Estimated by a model fitted to DFT

| Compound | Functional | Remark | Work of separation [J/m²] |
|---|---|---|---|
| tetragonal Ba₂HfS₄ (001)/orthorhombic iron diselenide (010) | ML-estimated r2SCAN+rVV10 | - | 0.51 |
| orthorhombic Ba₂ZnAs₂ (010)/tetragonal barium orthostannate (001) | ML-estimated r2SCAN+rVV10 | - | 0.5 |
| orthorhombic ruthenium diboride (110)/cubic ScPtSb (110) | ML-estimated r2SCAN+rVV10 | this method failed a lab check: work of separation | 2.54 |
| B2 YAg (100)/trigonal discandium carbide (01-11) | ML-estimated r2SCAN+rVV10 | - | 1.85 |
| orthorhombic LiC (101)/zinc-blende aluminum antimonide (100) | ML-estimated r2SCAN+rVV10 | - | 0.76 |
| CsCl-type thorium monotelluride (111)/tetragonal tungsten disilicide (110) | ML-estimated r2SCAN+rVV10 | - | 2.73 |
| cubic CoGa (110)/monoclinic gallium(III) selenide (010) | ML-estimated r2SCAN+rVV10 | this method failed a lab check: work of separation | 1 |
| Pm-3m CoGa(110) on Fm-3m NiSi2(110) | ML-estimated r2SCAN+rVV10 | - | 2.69 |
| hexagonal magnesium diboride (10-10)/orthorhombic disilicon dinitride oxide (100) | ML-estimated r2SCAN+rVV10 | this method failed a lab check: work of separation | 2.68 |
| cubic zinc sulfide (110)/cubic germanium telluride (110) | ML-estimated r2SCAN+rVV10 | - | 0.29 |
| P63/mmc Mo2GaC(0001) on C2/m Y2Si2O7(010) | ML-estimated r2SCAN+rVV10 | this method failed a lab check: work of separation | 1.32 |
| hexagonal rhenium (10-10)/trigonal beryllium fluoride (10-11) | ML-estimated r2SCAN+rVV10 | this method failed a lab check: work of separation | 0.74 |
| cubic nickel monoaluminide (110)/pyrite-type palladium diantimonide (110) | ML-estimated r2SCAN+rVV10 | - | 1.91 |
| cubic cobalt aluminide (110)/tetragonal krypton difluoride (101) | ML-estimated r2SCAN+rVV10 | this method failed a lab check: work of separation | 5.23 |
| I4/mmm HfH2(101) on P21/m TaS3(10-1) | ML-estimated r2SCAN+rVV10 | - | 1.35 |
| hexagonal BaAg₅ (11-21)/α-MoGe₂ (101) | ML-estimated r2SCAN+rVV10 | - | 1.93 |